# ML estimates

1. FrCaScI6 [P-31c]: ML-r²SCAN+rVV10 m_e* 9.7 m₀
2. triclinic C₈H₁₀Br₃NO₈Th [P1̄, #2]: ML-r²SCAN+rVV10 m_e* 12.3 m₀
3. triclinic RbYTi₄V₂O₁₂ [P1̄, #2]: ML-r2SCAN meta-GGA m_e* 6.0 m₀
4. trigonal rubidium protactinium oxide (RbPa₃O₈) [P3̄m1, #164]: ML-r2SCAN meta-GGA m_e* 9.4 m₀
5. K3ScLa2O6 [C2/m]: ML-r2SCAN meta-GGA m_e* 0.94 m₀
6. triclinic C₁₁H₁₆ClN₃O₆Se₂ [P1̄, #2]: ML-r²SCAN+rVV10 m_e* 6.2 m₀
7. tetragonal barium lead zinc fluoride (BaPbZn₂F₈) [I4̄, #82]: ML-r2SCAN meta-GGA m_e* 1.25 m₀
8. tetragonal LiCrGeO₄ [P4₃22, #95]: ML-r²SCAN+U m_e* 1.39 m₀
9. trigonal strontium calcium phosphide (SrCa₂P₂) [P3̄m1, #164]: ML-r²SCAN+rVV10 m_e* 0.69 m₀
10. trigonal sodium thorium phosphide (Na₂ThP₂) [P3̄m1, #164]: ML-r²SCAN+rVV10 m_e* 0.88 m₀
11. Li5Be2Ga3O9 [R-3m]: ML-r2SCAN meta-GGA m_e* 0.48 m₀
12. NbAsO5 [C2/c]: ML-r2SCAN meta-GGA m_e* 1.01 m₀
13. CsCrO3Cl [Pnma]: ML-r2SCAN meta-GGA m_e* 10.7 m₀
14. orthorhombic SO [P2₁2₁2₁, #19]: ML-r2SCAN meta-GGA m_e* 2.35 m₀
15. triclinic barium niobium vanadium oxide (Ba₃Nb₃₂VO₅₆) [P1, #1]: ML-r²SCAN, without spin-orbit coupling, over all directions m_e* 8.3 m₀
16. tetragonal cesium sodium cadmium telluride (CsNaCdTe₂) [I4/m, #87]: ML-r²SCAN+rVV10 m_e* 0.233 m₀
17. monoclinic sodium lanthanum actinium sulfide (Na₃LaAc₂S₆) [C2/m, #12]: ML-r²SCAN+rVV10 m_e* 0.70 m₀
18. trigonal KLiYO₃·3H₂O [P31c, #159]: ML-r2SCAN meta-GGA m_e* 0.75 m₀
19. cubic sodium calcium fluoride (NaCaF₃) [Pm3̄m, #221]: ML-r2SCAN meta-GGA m_e* 0.57 m₀
20. Tl2MgTa2O7 [C2/m]: ML-r²SCAN+rVV10 m_e* 0.60 m₀
21. orthorhombic BSb₂O₆F [Imma, #74]: ML-HSE06 with spin-orbit coupling where it matters, over all directions m_e* 0.41 m₀
22. C2H12BrN6O3As [Cm]: ML-r²SCAN+rVV10 m_e* 1.01 m₀
23. AgInSiSe4 [Imma]: ML-r²SCAN+rVV10 m_e* 0.154 m₀
24. orthorhombic rubidium titanium niobium oxide (RbTi₃NbO₉) [Pmn2₁, #31]: ML-r2SCAN meta-GGA m_e* 2.77 m₀